A fitted model's guesses for real and hypothetical materials.

Calculations on the Al₀.₇₅Ga₀.₂₅As₀.₆₂₅Sb₀.₃₇₅/HgMgSe (Hg content 43.75%) interface on a (001) InP substrate with ML-HSE06 with spin–orbit coupling (remark: this method failed a lab check) yield a conduction band step from Al₀.₇₅Ga₀.₂₅As₀.₆₂₅Sb₀.₃₇₅ to Hg₀.₄₃₇₅Mg₀.₅₆₂₅Se of -1.02 eV.

Calculations on In0.5Ga0.5P/Al0.875Ga0.125As0.1875P0.8125 on GaAs(110) with ML-HSE06 with spin–orbit coupling (remark: this method failed a lab check) yield a conduction band step from In₀.₅Ga₀.₅P to Al₀.₈₇₅Ga₀.₁₂₅As₀.₁₈₇₅P₀.₈₁₂₅ of -0.22 eV.

Calculations on Si0.46875Ge0.4375Sn0.09375/In0.0625Al0.1875Ga0.75As0.375P0.625 on Ge(001) with ML-HSE06 with spin–orbit coupling (remark: this method failed a lab check) yield a conduction band step from Si₀.₄₆₈₇₅Ge₀.₄₃₇₅Sn₀.₀₉₃₇₅ to In₀.₀₆₂₅Al₀.₁₈₇₅Ga₀.₇₅As₀.₃₇₅P₀.₆₂₅ of 0.22 eV.

With ML-HSE06 with spin–orbit coupling, we obtain for the InAlN (In content 25%)/AlGaN (Al content 81.25%) interface on a (0001) AlN substrate (remark: this method failed a lab check) a conduction band step from In₀.₂₅Al₀.₇₅N to Al₀.₈₁₂₅Ga₀.₁₈₇₅N of 1.16 eV.

With ML-HSE06 with spin–orbit coupling, we obtain for the aluminum arsenide/AlGaAs (Al content 43.75%) interface on a (001) InP substrate (remark: this method failed a lab check) a conduction band step from AlAs to Al₀.₄₃₇₅Ga₀.₅₆₂₅As of 0.05 eV.

Calculations on the SiGe (Ge content 71.875%)/Hg₀.₃₁₂₅Zn₀.₆₈₇₅S₀.₀₆₂₅Se₀.₉₃₇₅ interface on a (001) GaAs substrate with ML-HSE06 with spin–orbit coupling (remark: this method failed a lab check) yield a conduction band step from Si₀.₂₈₁₂₅Ge₀.₇₁₈₇₅ to Hg₀.₃₁₂₅Zn₀.₆₈₇₅S₀.₀₆₂₅Se₀.₉₃₇₅ of -0.46 eV.

With ML-HSE06 with spin–orbit coupling, we obtain for the InAlP (In content 37.5%)/AlAsP (P content 75%) interface on a (001) GaAs substrate (remark: this method failed a lab check) a conduction band step from In₀.₃₇₅Al₀.₆₂₅P to AlAs₀.₂₅P₀.₇₅ of -0.25 eV.

Calculations on the gallium antimonide/In₀.₄₃₇₅Ga₀.₅₆₂₅As₀.₈₁₂₅P₀.₁₈₇₅ interface on a (001) InP substrate with ML-HSE06 with spin–orbit coupling (remark: this method failed a lab check) yield a conduction band step from GaSb to In₀.₄₃₇₅Ga₀.₅₆₂₅As₀.₈₁₂₅P₀.₁₈₇₅ of -0.75 eV.